Machine-learning estimates for real and hypothetical materials.

ML-r2SCAN run on La2CoPtO8 (C2/c) finished: σ_abs/V for a small spherical nanoparticle in water at λ = 400–700 nm = 11.4 μm²/μm³
ML-r2SCAN run on La2Au4ZnAl3 (P-4m2) finished: σ_abs/V for a small spherical nanoparticle in water at λ = 400–700 nm = 25.0 μm²/μm³
ML-r2SCAN run on Ba3Ga4Sn16 (I4/mmm) finished: σ_abs/V for a small spherical nanoparticle in water at λ = 400–700 nm = 10.0 μm²/μm³
ML-r2SCAN run on La2Sc8VGaRh4 (Cmc21) finished: σ_abs/V for a small spherical nanoparticle in water at λ = 400–700 nm = 16.7 μm²/μm³
ML-r2SCAN run on MgNb2Al3ZnMo (R3m) finished: σ_abs/V for a small spherical nanoparticle in water at λ = 400–700 nm = 11.5 μm²/μm³
ML-r2SCAN run on Th2Fe7Ni4 (P-6m2) finished: σ_abs/V for a small spherical nanoparticle in water at λ = 400–700 nm = 13.6 μm²/μm³
ML-r2SCAN run on Er4Co3B16 (Pmm2) finished: σ_abs/V for a small spherical nanoparticle in water at λ = 400–700 nm = 13.8 μm²/μm³
ML-r2SCAN run on Mg3Ir4Ga4 (Immm) finished: σ_abs/V for a small spherical nanoparticle in water at λ = 400–700 nm = 15.9 μm²/μm³